Surrogate-model predictions

Task: estimate the ML-predicted HSE result for an yttrium–copper defect pair (Y_Ga–Cu_i) in wurtzite GaN.
Answer: association energy (Y_Ga^{0} + Cu_i^{2+} -> (Y_Ga-Cu_i)^{2+}, energy cost of separating the pair) 0.23 eV

Q: What does ML-HSE give for Cl on Sb's site next to Si on Sb's site in zinc-blende GaSb [F-43m] (remark: shallow levels aren't counted)?
A: The E(1+/0) - E_VBM is 0.54 eV.

Q: What does ML-HSE give for an indium–magnesium defect pair (In_Ge–Mg_Ge) in α-quartz GeO2?
A: The association energy (In_Ge^{1-} + Mg_Ge^{2-} -> (In_Ge-Mg_Ge)^{3-}, energy cost of separating the pair) is -1.55 eV.

Task: estimate the surrogate HSE result for a tin–yttrium defect pair (Sn_La–Y_La) in hexagonal La2O3 [P-3m1, No. 164] (remark: shallow levels aren't counted).
Answer: E(1-/3-) - E_VBM 4.83 eV

Q: What does ML-HSE give for a chlorine–nitrogen defect pair (Cl_C–N_C) in cubic C [Fd-3m, No. 227]?
A: The association energy (Cl_C^{1-} + N_C^{1-} -> (Cl_C-N_C)^{2-}, energy cost of separating the pair) is 3.57 eV.

Q: What does estimated HSE give for a tin–tin defect pair (Sn_Zr–Sn_Zr) in zircon (ZrSiO4)?
A: The association energy (Sn_Zr^{2-} + Sn_Zr^{2-} -> (Sn_Zr-Sn_Zr)^{4-}, energy cost of separating the pair) is -0.79 eV.

Task: estimate the ML-predicted r²SCAN result for C_i diffusion in monoclinic HfO2 [P21/c, No. 14] (monoclinic, neutral).
Answer: migration barrier 2.24 eV

Q: What does ML-r²SCAN give for Pd migration by the interstitial mechanism in Al2O3 [R-3c] (corundum, charge +1)?
A: The migration barrier is 1.94 eV.

Q: What does ML-predicted HSE give for an aluminum–fluorine defect pair (Al_Si–F_C) in 4H-SiC?
A: The association energy (Al_Si^{1-} + F_C^{1+} -> (Al_Si-F_C)^{0}, energy cost of separating the pair) is 1.39 eV.

Task: estimate the ML-estimated HSE result for interstitial H next to interstitial Na in β-Ga2O3 [C2/m].
Answer: association energy (H_i^{1+} + Na_i^{1+} -> (H_i-Na_i)^{2+}, energy cost of separating the pair) -0.22 eV

Task: estimate the ML-estimated HSE result for a lanthanum–fluorine defect pair (La_In–F_i) in monoclinic InGaZnO4 [P2/m, No. 10] (alloy in an ordered configuration).
Answer: association energy (Fermi level in the middle of the gap, energy cost of separating the pair) 0.57 eV

Q: What does ML-predicted HSE give for Mn_i diffusion in hexagonal AlN [P63mc, No. 186] (wurtzite, neutral)?
A: The migration barrier is 1.18 eV.

Task: estimate the ML-estimated HSE result for F on Te's site next to interstitial K in zinc-blende CdTe [F-43m].
Answer: association energy (F_Te^{1+} + K_i^{1+} -> (F_Te-K_i)^{2+}, energy cost of separating the pair) -0.02 eV

Task: estimate the surrogate HSE result for Na on Mo's site next to interstitial Na in 2H-MoS2 [P63/mmc].
Answer: association energy (Fermi level in the middle of the gap, energy cost of separating the pair) 1.29 eV

Task: estimate the surrogate HSE result for Ca on In's site next to Se on O's site in bixbyite In2O3 [Ia-3].
Answer: association energy (Fermi level at the host's own trapped hole's level, energy cost of separating the pair) 2.4 eV

Q: What does estimated HSE give for a carbon–nitrogen defect pair (C_Mg–N_i) in rock-salt MgO (remark: shallow levels aren't counted)?
A: The E(1-/2-) - E_VBM is 6.1 eV.

Task: estimate the ML-HSE result for a magnesium–chlorine defect pair (Mg_Si–Cl_i) in diamond cubic Si [Fd-3m, No. 227].
Answer: association energy (Mg_Si^{2-} + Cl_i^{1+} -> (Mg_Si-Cl_i)^{1-}, energy cost of separating the pair) 1.66 eV

Q: What does estimated HSE give for a rhenium–hydrogen defect pair (Re_Ga–H_i) in zinc-blende GaAs [F-43m, No. 216] (remark: shallow levels aren't counted)?
A: The E_CBM - E(1+/0) is 0.47 eV.

Q: What does ML-predicted HSE give for a strontium–vacancy defect pair (Sr_Si–V_Si) in β-Si3N4 (remark: shallow levels aren't counted)?
A: The E(2+/1+) - E_VBM is 0.07 eV.

Q: What does surrogate HSE give for an arsenic–niobium defect pair (As_O–Nb_Y) in cubic Y2O3 (remark: shallow levels aren't counted)?
A: The E(2+/1+) - E_VBM is 2.03 eV.

Q: What does estimated HSE give for a fluorine–tantalum defect pair (F_N–Ta_B) in hexagonal BN?
A: The association energy (neutral pair from neutral constituents, energy cost of separating the pair) is 3.27 eV.

Task: estimate the ML-r²SCAN result for Fe_i diffusion in monoclinic HfZrO4 [Pc, No. 7] (ordered ferroelectric, +4 charge state).
Answer: migration barrier 2.43 eV

Q: What does ML-HSE give for P on Si's site next to S on Ge's site in zinc-blende SiGe [F-43m] (an ordered alloy)?
A: The association energy (neutral pair from neutral constituents, energy cost of separating the pair) is 1.12 eV.

Task: estimate the surrogate HSE result for a beryllium–hafnium defect pair (Be_Hf–Hf_O) in zircon-type HfSiO4.
Answer: association energy (Be_Hf^{2-} + Hf_O^{6+} -> (Be_Hf-Hf_O)^{4+}, energy cost of separating the pair) 5.54 eV